According to ML-r²SCAN, Na₂MgHfS₄ (No. 82) has an effective mass (holes) of 2.39 mₑ.
At the ML-r2SCAN+rVV10 with HSE06 band edges level, a tellurium self-interstitial (Teᵢ) in As₂Te₃ (No. 199) (remark: further charges may be stable) shows an E(+/0) - E_VBM of 0.58 eV.